I solute in Ag at 800 K; ML-DFT (r2SCAN); intergranular segregation free energy: -0.60 eV
Pm-3m NbIr3(111) on P63mc CdS(0001)B, fit 2; ML-r2SCAN+rVV10 (remark: this method failed a lab check); interfacial work of separation: 2.33 J/m2
ZrTiO₄ in I4₁/a, #88, N dopant on an O site (N_O); ML-r2SCAN with HSE06 band edges (remark: further charges may be stable); ε(0/-) − E_v: 1.83 eV
orthorhombic CuSe₂(010)/tetragonal Bi₂O₂Te(103) interface; ML-r2SCAN+rVV10 with HSE06 band edges (remark: this method failed a lab check); barrier height Φ_Bn: 0.05 eV
NaScZrO₄ (100) surface in Pmc2₁, #26, from the bulk band edges; ML-DFT (r2SCAN); IP: 5.28 eV
Sc₂(CN₂)₃ (110) surface in C2/m, #12, from the bulk band edges; ML-DFT (r2SCAN); IP: 6.41 eV
melt-quenched amorphous Si₅₆S₄₄; ML-r2SCAN with HSE06's shift (remark: a learned potential made the glass; this method failed a lab check); predicted E_g (Tauc): 2.01 eV
melt-quenched amorphous Ge₁₀Se₈₁S₉; ML-r2SCAN+D3 (remark: a learned potential made the glass); energy of formation (E_form): 0.00 eV/atom
CsVH₂Cl₈ in C2/m, #12; ML-r2SCAN+rVV10; predicted band-gap energy: 0.96 eV
La₆MoSn₂ in R3̄c, #167; ML-DFT (r2SCAN); ω_p: 2.03 eV
SrMgSbF in P4/nmm, O on F's site; ML-r2SCAN with HSE06 band edges (remark: further charges may be stable); ε(0/-) − E_v: 0.03 eV
Zr₄C₃ (241̄) surface in C2/c, #15; ML-DFT (r2SCAN); work function φ: 3.32 eV